# Values estimated by a neural network for real and hypothetical materials (not first-principles results)

Calculations on Sr5SnBi2 (space group Pnma) with ML-r2SCAN shifted to the HSE06 gap+SOC yield a direct absorption coefficient at 589 nm of 40.1 per μm.